ML estimates for materials that may not exist (not first-principles results):

crystal, symmetry, theory, result
orthorhombic Sn3N4 (tin nitride), "Fdd2, No. 43", ML-r²SCAN and r²SCAN+rVV10, optical permittivity ε_opt 6.9
tetragonal W3Nb2Cl6O8F6, "P4/nmm, No. 129", ML-hybrid DFT (HSE06), optical permittivity ε_opt 3.0
Li2NiF4, P1, ML-hybrid DFT (HSE06), optical permittivity ε_opt 2.1
tetragonal Ni2ZnF6, "P4_2/mnm, No. 136", ML-hybrid DFT (HSE06), optical permittivity ε_opt 2.4
monoclinic Mg3Rb2Te4, "Pm, No. 6", ML-DFT (r2SCAN), optical dielectric constant calculated with r2SCAN 4.5
Fr2LiAcLa3H15, P1, ML-DFT (r2SCAN), optical dielectric constant calculated with r2SCAN 4.4
tetragonal Sr5B4SeO14, "P4/mnc, No. 128", ML-DFT (r2SCAN), optical permittivity ε_opt 3.1
triclinic BaRaTe2Pd2O12, "P-1, No. 2", ML-DFT (r2SCAN), optical permittivity ε_opt 4.4
rhombohedral AlCdSbS, "R3m, No. 160", ML-DFT (r2SCAN), optical dielectric constant calculated with r2SCAN 7.7
triclinic AgGaAlLiTe4, "P-1, No. 2", ML-r²SCANh, optical permittivity ε_opt 6.7
tetragonal Ag2Sr2SeSF2, "P4mm, No. 99", ML-DFT (r2SCAN), optical dielectric constant calculated with r2SCAN 4.9
Na2LiB5P2O14, P21/m, ML-DFT (r2SCAN), optical dielectric constant calculated with r2SCAN 2.4
orthorhombic ordered KAl2.25Ga0.75Se5, "P2_12_12, No. 18", ML-DFT (r2SCAN), optical dielectric constant calculated with r2SCAN 4.7
orthorhombic Ti3Sc4O12, "Aea2, No. 41", "ML-HSE06, on the structure from r²SCAN+rVV10", high-frequency dielectric constant (HSE06) 4.8
monoclinic MgFe2O4 (magnesium ferrite), "P2/c, No. 13", ML-DFT (r2SCAN), optical permittivity ε_opt 5.2
cubic Si5P6K14, "I2_13, No. 199", ML-DFT (r2SCAN), optical dielectric constant calculated with r2SCAN 5.5